| crystal | symmetry | case | theory | remark | result |
|---|---|---|---|---|---|
| a-La0.33Hf0.32In0.32Zr0.03O1.68 | - | - | ML-r2SCAN+rVV10 | a learned potential made the glass | formation energy -3.16 eV/atom |
| AgMnPtO6 | C2/c, No. 15 | (100) slab | ML-r²SCAN | - | surface energy γ 0.69 J/m^2 |
| CuMnTeS | P3m1, No. 156 | neutral vacant manganese site (Vac_Mn), Mn-rich limit | ML-r²SCAN | - | ΔEf 2.39 eV |
| Ba2ThN2 | R-3m, No. 166 | - | ML-r2SCAN+U | - | estimated band gap 0.00 eV |
| phosphorene monolayer supported on Pt3Sn (111) | - | - | ML-r2SCAN+rVV10 | - | unrelaxed work of adhesion 2.09 J/m^2 |
| AgMg (110) on a calcite-type MgCO3 (10−14) substrate | - | - | ML-r2SCAN+rVV10 | this method failed a lab check | W_sep 0.50 J/m^2 |
| EuDyCuS3 | Pnma, No. 62 | - | ML-r2SCAN+rVV10 | - | shear elastic modulus 40.6 GPa |
| Ba3Pt2Al4 | C2/m, No. 12 | - | ML-r²SCAN | - | ΔHf -0.65 eV/atom |
| Zn5B2O8 | C2 | - | ML-r2SCAN+rVV10 | - | ΔHf -1.97 eV/atom |
| SrTiO3 (110) (Pm-3m) with an Ag (110) (Fm-3m) overlayer | - | - | ML-r2SCAN+rVV10 | this method failed a lab check | W_sep 0.84 J/m^2 |
| AgIn5Te8 | P-42m | - | an ML model of an optimally tuned hybrid with spin-orbit coupling | - | estimated band gap 1.13 eV |
| Zn | P6_3/mmc, No. 194 | dilute Cu solute | ML-r²SCAN | - | solution energy relative to the elemental solute 0.15 eV |